* BaOF (C2/m): ML-r2SCAN average linear thermal expansion coefficient at 300 K 18.3 ×10⁻⁶ K⁻¹